Compound & Symmetry & Method & Result \\
\hline
AgBiNpS$_4$ (silver bismuth neptunium sulfide) & No. 74 & ML-r²SCAN+rVV10 & electron effective mass 9 electron masses \\
RbGe$_8$H & No. 10 & ML-r²SCAN & bulk modulus 47 GPa \\